CsKAgP [P21/m] was studied in ML-r2SCAN+SOC, where its CB spin-splitting coefficient α equals 0.0000 eV Å. Within ML-r2SCAN+SOC, CdInPSe [Pmn2_1, #31] is found to have a CB spin-splitting coefficient α of 0.1133 eV Å. C13H8TcNO3 [P-1, #2] was studied in ML-r2SCAN+SOC, where its CB spin-splitting coefficient α equals 0.0000 eV Å. Within ML-r2SCAN+SOC, Sr2MgTe3 [Immm] is found to have a CB spin-splitting coefficient α of 0.0000 eV Å. Ba2OS [P4/nmm, #129] was studied in ML-r2SCAN+SOC, where its CB spin-splitting coefficient α equals 0.0000 eV Å. CsF10In3 [Pmma, #51] was studied in ML-r2SCAN+SOC, where its CB spin-splitting coefficient α equals 0.0000 eV Å. AgBaCl4K [P2_1/m, #11] was studied in ML-r2SCAN+SOC, where its CB spin-splitting coefficient α equals 0.0000 eV Å. Within ML-r2SCAN+SOC, C5K5N3O2Se5 [P-1, #2] is found to have a CB spin-splitting coefficient α of 0.0000 eV Å.